Estimated by a model fitted to DFT

surrogate r²SCAN+rVV10 gives a TaSi2(10-10)/NiS(02-21) junction a work of separation of 3.1 J/m².
surrogate r²SCAN+rVV10 gives a TiO2(101) [I41/amd]/Cu2GeS3(010) junction a work of separation of 1 J/m².
surrogate r²SCAN+rVV10 predicts that Zn(0001) on MgF2(110) (remark: this method failed a lab check: a work of adhesion's change between two substrates) has a work of separation of 0.3 J/m².
surrogate r²SCAN+rVV10 gives a LaRu2(100)/tetragonal MoO2(100) junction a work of separation of 2.3 J/m².